Machine-learning estimates, not calculations

1. hexagonal WC(10-11)/orthorhombic DyCl3(010): ML-r²SCAN+rVV10 (remark: this method failed a lab check: work of separation) interface separation energy 0.89 J/m²
2. cubic CoS2(100)/orthorhombic YGe3(010): ML-r²SCAN+rVV10 interface separation energy 2.75 J/m²